Neither calculated nor measured, every value below is a machine-learned model's estimate of what the named method would find. Some random noise has been added.

For Ta₅Si₃ on Si(111) with the W_i defect at the interface (remark: an idealized interface), the segregation energy (negative when the best interface site is more stable than a site inside the semiconductor) at the ML-estimated r2SCAN level of theory is -3.07 eV.
For substitutional magnesium on the Si site in the interfacial region of Sr/Si(110) (remark: an idealized interface), the segregation energy (negative when the best interface site is more stable than a site inside the semiconductor) expected from ML-estimated r2SCAN is about -2.7 eV.
In ML-estimated r2SCAN, the solute segregation energy (energy with the dopant at its preferred interface site less that with it in the semiconductor) associated with interstitial oxygen placed at the Pt₂Ge-on-Ge(100) interface (remark: an idealized interface) is about -0.5 eV.
In ML-estimated r2SCAN, the segregation energy (dopant energy at the best interface site minus that inside the semiconductor) associated with the IrSi/Si(110) heterointerface hosting the S_Si substitutional defect (remark: an idealized interface) is -2.5 eV.
This section concerns the GdSi₂/Si(110) interface with interstitial hydrogen (remark: an idealized interface), whose dopant segregation energy in ML-estimated r2SCAN is about -1.6 eV.
